Surrogate-model predictions

compound & space group & case & functional & remark & result \\
\hline
3C-SiC & F-43m & N on Si's site next to S on C's site & estimated HSE06 & - & Eb ((N_{Si}-S_{C})× formed from N_{Si}× + S_{C}•• + 2 e⁻, energy released on pairing) 2.32 eV \\
m-HfO2 & - & Y-N pair (Y_{Hf}–N_{i}) & ML-HSE06 & - & Eb ((Y_{Hf}-N_{i})′′′′ formed from Y_{Hf}′ + N_{i}′′′, energy released on pairing) -0.35 eV \\
Si & - & Cl-Li pair (Cl_{i}–Li_{i}) & ML-HSE06 & - & Eb ((Cl_{i}-Li_{i})× formed from Cl_{i}× + Li_{i}• + e⁻, energy released on pairing) 0.68 eV \\
Sc2O3 & Ia-3, no. 206 & diffusion of the Cl_{O}-V_{O} complex, bixbyite, q = +1 & ML-predicted r2SCAN & - & migration barrier 2.97 eV \\
HfSiO4 & I4_1/amd, no. 141 & diffusion of the S_{O}-V_{O} complex, zircon-type, q = -2 & ML-estimated HSE06 & - & migration barrier 4.57 eV \\
anatase TiO2 & I41/amd & B on Ti's site next to N on O's site & ML-HSE06 & - & Eb ((B_{Ti}-N_{O})′′ formed from B_{Ti}′ + N_{O}′, energy released on pairing) 0.19 eV \\
HfZrO4 & Pc, no. 7 & Si-Sr pair (Si_{Hf}–Sr_{Zr}), alloy with ordered site occupancy & ML-predicted HSE06 & shallow levels aren't counted & (0/2−) level relative to the valence band maximum 1.59 eV \\
ZnO & - & Ag-Fe pair (Ag_{Zn}–Fe_{i}) & ML-HSE06 & shallow levels aren't counted & (+/0) level relative to the valence band maximum 1.94 eV \\
GeO2 & P3_121, no. 152 & diffusion of the Te_{O}-V_{O} complex, α-quartz, q = 0 & surrogate r2SCAN & - & migration barrier 3.53 eV \\
zinc blende ZnS & F-43m, no. 216 & P-Ti pair (P_{Zn}–Ti_{Zn}) & ML-predicted HSE06 & - & Eb (Fermi level at the conduction band minimum, energy released on pairing) 0.4 eV \\
BN & F-43m & I migration by the interstitial mechanism, zinc-blende, charge -1 & estimated r2SCAN & - & migration barrier 2.87 eV \\
AlN & - & Y-K pair (Y_{Al}–K_{i}) & ML-estimated HSE06 & - & Eb (neutral defects, energy released on pairing) 0.29 eV \\
GaN & - & W atom occupying a Ga lattice site complexed with a vanadium interstitial & ML-estimated HSE06 & - & Eb ((W_{Ga}-vanadium_{i})•••••• formed from W_{Ga}••• + vanadium_{i}•••, energy released on pairing) -3.06 eV \\
α-Al2O3 & - & Ga-Li pair (Ga_{Al}–Li_{i}) & estimated HSE06 & - & Eb ((Ga_{Al}-Li_{i})• formed from Ga_{Al}× + Li_{i}•, energy released on pairing) 0.06 eV \\
ZnSe & - & As-Fe pair (As_{Zn}–Fe_{Zn}) & surrogate HSE06 & - & Eb (Fermi level at the valence band maximum, energy released on pairing) -0.11 eV \\
GaAs & F-43m & F migration by the vacancy mechanism, zinc-blende, on As's site, paired with a vacancy of As, charge +3 & ML-estimated HSE06 & - & migration barrier 2.45 eV \\